formula, space group, method, high-frequency dielectric constant ε_∞
LiGdP2S6, P-1, ML-r2SCAN and r2SCAN+rVV10, 5.45